Estimates for ideal, clean interfaces

ScPd3(100) grown on Li2AgSb(110); surrogate r²SCAN+rVV10 (remark: this method failed a lab check: work of separation); work of separation 2.3 J/m²
Th(100) grown on SrHfO3(101); surrogate r²SCAN+rVV10 (remark: this method failed a lab check: work of separation); work of separation 1.4 J/m²
Zn(0001) grown on ErMg(100); surrogate r²SCAN+rVV10; work of separation 2.3 J/m²
MnIr(101) grown on fcc Co(110); surrogate r²SCAN+rVV10; work of separation 4.3 J/m²
Sc5Ge3(10-10) grown on Cd(0001); surrogate r²SCAN+rVV10; work of separation 2 J/m²
Ba3P4(110) grown on CuScS2(11-20); surrogate r²SCAN+rVV10; work of separation 1.1 J/m²
Y(0001)/ZnO(10−10); surrogate r²SCAN+rVV10 (remark: this method failed a lab check: a work of adhesion's change between two substrates); work of separation 2.4 J/m²
Zn(0001) grown on YH2(110); surrogate r²SCAN+rVV10; work of separation 1.5 J/m²
Pm-3m LaMg(110) on Im-3m Nb(100); surrogate r²SCAN+rVV10; work of separation 2.7 J/m²
Fd-3m LiZn(111) on R-3m PtCoO2(0001); surrogate r²SCAN+rVV10; work of separation 4.2 J/m²
Im-3m Mo(110) on Pm-3m LaPb3(110); surrogate r²SCAN+rVV10; work of separation 2.4 J/m²
Al(110) grown on LaRhO3(001); surrogate r²SCAN+rVV10 (remark: this method failed a lab check: work of separation); work of separation 3.6 J/m²
Ta2N(0001) grown on CoSi2(110); surrogate r²SCAN+rVV10; work of separation 5.1 J/m²
Ti3AlC(111) grown on KZnF3(110); surrogate r²SCAN+rVV10 (remark: this method failed a lab check: work of separation); work of separation 1.9 J/m²
I-42m V3S(110) on P63/mmc CrSb(10-10); surrogate r²SCAN+rVV10; work of separation 2 J/m²
CoSi(110) grown on NbRuSb(110); surrogate r²SCAN+rVV10 (remark: this method failed a lab check: work of separation); work of separation 3.7 J/m²
I4/mmm In(110) on P4/nmm CaHBr(001); surrogate r²SCAN+rVV10 (remark: this method failed a lab check: work of separation); work of separation 0.2 J/m²
P63/mmc Dy(10-11) on P63/mmc Mg(0001); surrogate r²SCAN+rVV10; work of separation 1.7 J/m²
ThNi2(10-10) grown on Hf5Si3(10-10); surrogate r²SCAN+rVV10; work of separation 4.8 J/m²
Y2C3(110) grown on MgAg(110); surrogate r²SCAN+rVV10; work of separation 1.6 J/m²
Nb3Pt(110) grown on Zr2Se(100); surrogate r²SCAN+rVV10; work of separation 2.7 J/m²
ScB2(11-20) grown on Pd3S(001); surrogate r²SCAN+rVV10; work of separation 3.5 J/m²
SnO2(100) grown on MgV2O6(001); surrogate r²SCAN+rVV10; work of separation 1.2 J/m²
NiMnSb(110) grown on rhombohedral Al2O3(0001); surrogate r²SCAN+rVV10 (remark: this method failed a lab check: work of separation); work of separation 1.3 J/m²